README: all listed values are machine-learned estimates of what the stated method would give and should not be cited as calculations or measurements. Some random noise has been added.

Turning to the Co interstitial and the Ba_Ge substitutional defect on neighbouring sites in SiGe, the estimated HSE06 association energy (energy released on pairing, with all species neutral) amounts to about 2.28 eV.
The estimated HSE06 defect-pair binding energy (all species neutral, positive for attraction) for SiGe (F-43m) with the Be-on-Si substitution sitting right next to Ag at an interstitial site is 1.9 eV.
The table lists the estimated HSE06 sequential binding energy (energy with which the preformed neutral cluster holds one further neutral interstitial) for the complex formed when one W atom in an interstitial position joins the dopant-decorated vacancy Al2V in Si (Fd-3m) as about 2.9 eV.
Here the total vacancy-dopant binding energy for the dopant-decorated vacancy B3SnV in germanium (remark: all defects neutral) is given by estimated HSE06 as 1.1 eV.
The estimated HSE06 functional places the pair binding energy (neutral charge states, negative if unbound) for an interstitial H atom as a nearest neighbour of W substituting for Si in Si (Fd-3m) at 1.94 eV.
